A fitted model's guesses for real and hypothetical materials (not calculations)

Calculations on the (001) surface of Y2NiIrB2N2 in P-4m2 with ML-r2SCAN yield an electron work function of 2.26 eV.
Calculations on the lithium strontium copper sulfide Li3SrCuS3 in No. 160 with ML-r2SCAN yield a shear modulus G of 36.6 GPa.
With ML-r2SCAN, we obtain for YB3O6 in C2/c (remark: without LO-TO splitting) an ω_max(Γ) of 1455 cm⁻¹.
Calculations on a-BSiNaON (19.8 at.% B, 17.6 at.% Si, 7.7 at.% Na, 27.5 at.% O and 27.5 at.% N) with ML-r2SCAN (remark: a learned potential made the glass) yield an ε_s of 5.86.
With ML-r2SCAN+rVV10, we obtain for the (110) surface of CdGeBi2 in No. 122 an electron work function of 4.20 eV.
With ML-r2SCAN and r2SCAN+rVV10, we obtain for Y3Li3GeTe6S in No. 149 a total (electronic + ionic) dielectric constant of 36.6.
With ML-r2SCAN, we obtain for a-N-Li-In (33 at.% Li and 25 at.% In, balance N, density 2.581 g/cm³) (remark: a learned potential made the glass) an ε_s of 15.1.
With ML-r2SCAN+rVV10, we obtain for the (100) surface of Lu(ClH2SO3)3·H2O in No. 2 (from the bulk band edges) an ionization potential (IP) of 7.71 eV.
With an ML model of a dielectric-dependent hybrid + SOC, we obtain for the junction between β-Ga1.75In0.25O3 and β-Ga1.5In0.5O3, coherently strained to (001)-oriented β-Al0.25In0.5Ga1.25O3 (remark: this method failed a lab check) a conduction band offset E_c(β-In0.5Ga1.5O3) − E_c(β-In0.25Ga1.75O3) of -0.10 eV.
Calculations on Hf_Ag in lutetium silver vanadium telluride LuAgV2Te4 in No. 11 with an ML model of the study of a defect (r2SCAN, against HSE06's band edges) (remark: further charges may be stable) yield an E_form (mid-gap Fermi level, growth conditions favoring the defect) of 2.87 eV.
Calculations on the (001) surface of potassium manganese bromide K2MnBr3 in No. 62 with ML-r2SCAN yield a surface energy γ of 0.17 J/m2.
With an ML model of a learned potential, we obtain for a-Te-Ge-Se-Si (29 at.% Ge, 29 at.% Se and 12 at.% Si, balance Te) a mass density ρ_m of 4.48 g/cm³.
With ML-r2SCAN+rVV10 with HSE06 band edges, we obtain for Sr_Ag in cesium silver arsenide Cs3Ag3As2 in No. 166 (at the defect's most favorable μ limit) (remark: further charges may be stable) a formation energy (E_F = E_g/2) of 2.15 eV.
Calculations on Pu10BiP3Se4 in C2/m with ML-r2SCAN yield a bulk resistivity at room temperature of 133 micro-ohm cm.
Calculations on amorphous La2Zr2O7 on Si with ML-r2SCAN with hybrid band edges (remark: a learned potential made the glass; this method failed a lab check) yield an electron barrier height of 1.68 eV.
Calculations on amorphous Te53La41Al6 oxide with ML-r2SCAN (remark: a learned potential made the glass) yield an ε_s of 17.6.
Calculations on a-SiNaON (26.1 at.% Si, 18.9 at.% Na, 41.8 at.% O and 13.2 at.% N) with ML-r2SCAN+rVV10 (remark: a learned potential made the glass) yield a formation energy per atom of -2.32 eV per atom.
With ML-r2SCAN+rVV10, we obtain for amorphous bismuth silicon aluminum oxide (Bi0.55Si0.3Al0.15O1.65) (remark: a learned potential made the glass) a Young's modulus (Y) of 58 GPa.
With ML-r2SCAN+rVV10, we obtain for c-BN (100)/L12 VIr3 (110) (remark: this method failed a lab check) a work per unit area to separate the interface into two free surfaces of 4.52 J/m2.
Calculations on the anatase-structured TiO2 (001)–NiAl (110) interface with ML-r2SCAN+rVV10 (remark: this method failed a lab check) yield a reversible work per unit area to separate the interface into two free surfaces of 1.16 J/m2.
With ML-r2SCAN, we obtain for BaTaAsO6 in P312 a high-frequency dielectric constant ε_∞ of 3.60.
Calculations on Tm6AlInNi2S14 in P-43m (at 300 K) with ML-r2SCAN yield a monoisotopic lattice thermal conductivity of 2.19 W/(m K).
Calculations on SeF4 in No. 19 with ML-r2SCAN+D4 yield a B_0 of 13.6 GPa.
With ML-HSE06 + SOC, we obtain for the junction between CdS and In0.25Al0.75As0.875P0.125, coherently strained to (001)-oriented AlAs0.5Sb0.5 (remark: this method failed a lab check) a valence band offset E_v(CdS) − E_v(In0.25Al0.75As0.875P0.125) of -1.13 eV.
Calculations on the zirconium titanium manganese telluride Zr10TiMnTe16 in No. 10 with ML-r2SCAN+rVV10 yield a shear modulus G of 35.3 GPa.
With ML-r2SCAN, we obtain for the chromium titanium sulfide CrTi4S8 in No. 194 (remark: without LO-TO splitting) an ω_max(Γ) of 406 cm⁻¹.
With ML-r2SCAN+U and HSE06, we obtain for La24Al7MoO48 in Cm a total (electronic + ionic) dielectric constant of 18.7.
Calculations on FeCd2Al6 intermetallic in No. 136 with ML-r2SCAN yield a plasma energy of 3.89 eV.
With ML-r2SCAN+rVV10, we obtain for cubic CuI (110)/rhombohedral CuGaO2 (01-12), lattice match 2 (remark: this method failed a lab check) a work per unit area to separate the interface into two free surfaces of 0.39 J/m2.
With ML-r2SCAN with HSE06 band edges, we obtain for Zn_i in cesium europium zinc oxide CsEuZnO3 in No. 63 (remark: further charges may be stable) an acceptor level (0/1−) above E_v of 2.92 eV.
With ML-r2SCAN+rVV10 with HSE06 band edges, we obtain for a film of trigonal Sc2C (0001) on cubic CuBr (110) (remark: this method failed a lab check) an n-type Schottky barrier of 0.51 eV.
With ML-HSE06, we obtain for the (10-12) surface of SnP2O6F2 in No. 164 (from the bulk band edges) an ionization potential (IP) of 9.98 eV.